A fitted model's guesses

- As2 F2 H6 N6 O4 in #2: ML-r²SCAN + SOC valence-band spin splitting 0.0 meV